Surrogate-model predictions

estimated hybrid DFT (HSE06) gives a substitutional Mg impurity at the Si site paired with a substitutional Br impurity at the N site in beta-Si3N4 a binding energy E_b (positive means attraction) for neutral defects of 7.8 eV.

ML-predicted hybrid DFT (HSE06) gives the Cl interstitial paired with a substitutional Ru dopant in cubic diamond (C) a binding energy E_b (positive means attraction) for Fermi level in the middle of the gap of 2.33 eV.

ML-predicted hybrid DFT (HSE06) gives Ta on Sc's site next to interstitial Co in cubic Sc2O3 in Ia-3 a binding energy E_b (positive means attraction) for Ta_Sc[0] + Co_i[−1] ⇌ (Ta_Sc–Co_i)[−1] of 0.9 eV.

ML-hybrid DFT (HSE06) gives a substitutional Be impurity at the Zn site paired with a substitutional As impurity at the Zn site in ZnO a binding energy E_b (positive means attraction) for Fermi level in the middle of the gap of 0.2 eV.

surrogate hybrid DFT (HSE06) predicts that a substitutional Sr impurity at the Hf site paired with a substitutional As impurity at the O site in monoclinic HfO2 in P21/c, #14 has a binding energy E_b (positive means attraction) for As_O[+1] + Sr_Hf[−2] ⇌ (As_O–Sr_Hf)[−1] of 1.18 eV.

ML-predicted hybrid DFT (HSE06) gives a substitutional N impurity at the O site paired with a substitutional Mg impurity at the Si site in zircon-type HfSiO4 a binding energy E_b (positive means attraction) for Mg_Si[0] + N_O[+1] ⇌ (Mg_Si–N_O)[+1] of 3.23 eV.

ML-hybrid DFT (HSE06) gives a substitutional Ta impurity at the Zr site paired with a substitutional Cu impurity at the Hf site in ordered Hf0.5Zr0.5O2 in Pc, #7 (ordered alloy) a binding energy E_b (positive means attraction) for Cu_Hf[−1] + Ta_Zr[+1] ⇌ (Cu_Hf–Ta_Zr)[0] of 0.45 eV.

surrogate hybrid DFT (HSE06) gives La on Ga's site next to Zn on Ga's site in beta-Ga2O3 in C2/m a binding energy E_b (positive means attraction) for La_Ga[0] + Zn_Ga[+1] ⇌ (La_Ga–Zn_Ga)[+1] of 0.35 eV.

surrogate hybrid DFT (HSE06) predicts that a substitutional Sn impurity at the Zn site paired with a substitutional Cu impurity at the Zn site in ZnTe has a binding energy E_b (positive means attraction) for Fermi level at the conduction band minimum of 0.11 eV.

estimated hybrid DFT (HSE06) gives a substitutional F impurity at the Si site paired with a substitutional As impurity at the Si site in 3C-SiC a binding energy E_b (positive means attraction) for neutral defects of 1.4 eV.

ML-hybrid DFT (HSE06) predicts that the Na interstitial paired with an O vacancy in c-In2O3 has a binding energy E_b (positive means attraction) for V_O[+2] + Na_i[+1] ⇌ (V_O–Na_i)[+3] of -0.65 eV.

ML-estimated hybrid DFT (HSE06) predicts that Cl on S's site next to W on Mo's site in 2H-MoS2 in P63/mmc has a binding energy E_b (positive means attraction) for Fermi level in the middle of the gap of -0.01 eV.

surrogate hybrid DFT (HSE06) gives the N interstitial paired with a substitutional Mg impurity at the Ga site in GaAs a binding energy E_b (positive means attraction) for Mg_Ga[−1] + N_i[−1] ⇌ (Mg_Ga–N_i)[−2] of -0.06 eV.

ML-hybrid DFT (HSE06) predicts that Lu on B's site next to interstitial Cl in h-BN in P63/mmc has a binding energy E_b (positive means attraction) for Lu_B[0] + Cl_i[−1] ⇌ (Lu_B–Cl_i)[−1] of 1.56 eV.

estimated hybrid DFT (HSE06) predicts that Ba on Zr's site next to La on Zr's site in monoclinic ZrO2 in P21/c has a binding energy E_b (positive means attraction) for Ba_Zr[−2] + La_Zr[−1] ⇌ (Ba_Zr–La_Zr)[−3] of -0.09 eV.

ML-predicted hybrid DFT (HSE06) predicts that the Cu interstitial paired with a substitutional Ta impurity at the Al site in α-Al2O3 in R-3c, #167 has a binding energy E_b (positive means attraction) for neutral defects of 2.1 eV.